Within ML-DFT (r2SCAN), La2MgAg4Sn3 in Im-3 is found to have a bulk modulus of 71 GPa.
Within ML-DFT (r2SCAN), Hf5BN4 in I4/m, no. 87 is found to have a bulk modulus of 259 GPa.
Ir2SnO7 in Cmc21, no. 36 was studied in ML-r²SCAN+rVV10, where its bulk modulus equals 197 GPa.
Within ML-DFT (r2SCAN), Pd6Ni2Cu9AlSc4 in I41/a, no. 88 is found to have a bulk modulus of 150 GPa.
In5Ag4Ca2 in Immm, no. 71 was studied in ML-r²SCAN+rVV10, where its bulk modulus equals 61 GPa.
Mg3Zr4N7 in C2/m was studied in ML-DFT (r2SCAN), where its bulk modulus equals 210 GPa.
Within ML-DFT (r2SCAN), Cr8Mn7Ti4Ta8 in P4/m, no. 83 is found to have a bulk modulus of 190 GPa.
Ca2Se in I4/mcm, no. 140 was studied in ML-DFT (r2SCAN), where its bulk modulus equals 36.8 GPa.